Estimates for ideal, clean interfaces

P63/mmc Lu(0001) on P63/mmc WS2(0001) by ML-estimated r2SCAN+rVV10 (remark: this method failed a lab check: work of separation) → work of separation per unit area 1.69 J m-2
Au(100) with a BaPd(010) overlayer by ML-estimated r2SCAN+rVV10 → work of separation per unit area 1.76 J m-2
SiGe(110) with a KErS2(10-14) overlayer by ML-estimated r2SCAN+rVV10 → work of separation per unit area 0.78 J m-2
Ni(111) on TaN-ended Ta2N(10−11) (ε-Fe2N structure) by ML-estimated r2SCAN+rVV10 (remark: this method has passed no lab check, and failed one on pairs that react) → interface separation energy 3.39 J m-2